triclinic ordered LiCaSc0.5Al0.5N2 [P-1]; ML-r²SCAN; predicted energy band gap 2.8 eV